Estimated by a model fitted to DFT

{"formula": "monoclinic HfO2", "case": "(Ba_{Hf}–Na_{i}) defect complex", "xc": "ML-predicted HSE", "remark": "shallow levels aren't counted", "E(-/+) - E_VBM [eV]": 1.39}